ML estimates for known or invented materials (not first-principles results):

RbEuO2 (space group C2/m); ML-r2SCAN+rVV10; bulk modulus 74 GPa
Ca4ZnO5 (space group R-3m); ML-r2SCAN meta-GGA; bulk modulus 125 GPa
CaZn2P (space group F4_132); ML-r2SCAN meta-GGA; bulk modulus 62 GPa
BaSnPd3PbN (space group P4/nmm); ML-r2SCAN meta-GGA; bulk modulus 88 GPa
BaPt(AsO4)2 (space group P3m1); ML-r2SCAN meta-GGA; bulk modulus 70 GPa
Ca3Ag2(HPO4)2(PO4)2·4H2O (space group P-1); ML-r2SCAN meta-GGA; bulk modulus 56 GPa
RbBrNb2O6 (space group Cmmm); ML-r2SCAN+rVV10; bulk modulus 108 GPa
TaPdPtCu (space group I-4m2); ML-r2SCAN meta-GGA; bulk modulus 238 GPa
Ti2NbW2S5 (space group P6_3/mmc); ML-r2SCAN meta-GGA; bulk modulus 160 GPa
Eu3Ni9Te2As7 (space group R3); ML-DFT (PBEsol); bulk modulus 105 GPa
MnMgPdIr (space group R3m); ML-r2SCAN meta-GGA; bulk modulus 149 GPa
Na3Mo3Pd8Se9 (space group R3m); ML-r2SCAN meta-GGA; bulk modulus 50.1 GPa
PdZrTe2 (space group P3m1); ML-r2SCAN+rVV10; bulk modulus 62 GPa
Li2Sc4Al3TeS2 (space group P-3m1); ML-r2SCAN meta-GGA; bulk modulus 65 GPa
Y2PtMn3Al4 (space group P-4m2); ML-r2SCAN meta-GGA; bulk modulus 88 GPa
Ba2BiBN6 (space group P6_3mc); ML-r2SCAN meta-GGA; bulk modulus 60 GPa
MgPd9 (space group P-3); ML-r2SCAN+rVV10; bulk modulus 178 GPa
La3Ni6Zn5 (space group Immm); ML-r2SCAN+rVV10; bulk modulus 100 GPa
Ti2MnIn (space group P4/mmm); ML-r2SCAN meta-GGA; bulk modulus 112 GPa
YSc2O4Br (space group P4/mmm); ML-r2SCAN+rVV10; bulk modulus 89 GPa
CaIrBO5 (space group P-1); ML-r2SCAN meta-GGA; bulk modulus 150 GPa
Y10Ga3Te3 (space group P-62m); ML-r2SCAN meta-GGA; bulk modulus 64 GPa
C10H17Cl5ORuS2 (space group P-1); ML-r2SCAN+rVV10; bulk modulus 12.8 GPa
GaAgTe2 (space group Pnma); ML-r2SCAN+rVV10; bulk modulus 34.0 GPa
YMnRuP2 (space group I-4m2); ML-r2SCAN meta-GGA; bulk modulus 137 GPa
Ti3AlCr5Hg2GeB5 (space group P4_2/mmc); ML-r2SCAN meta-GGA; bulk modulus 142 GPa
K5U4Ag5O8F18 (space group C2/c); ML-r2SCAN meta-GGA; bulk modulus 43.3 GPa
In2Ga4O9 (space group C2/m); ML-r2SCAN+rVV10; bulk modulus 169 GPa
V2GaS3 (space group Cc); ML-r2SCAN meta-GGA; bulk modulus 62 GPa
LiCo7Ir4 (space group C2/m); ML-DFT (PBEsol); bulk modulus 228 GPa
IrSCl (space group P6_3mc); ML-r2SCAN meta-GGA; bulk modulus 31.5 GPa
Y26Lu6Hf3N40 (space group P1); ML-r2SCAN meta-GGA; bulk modulus 156 GPa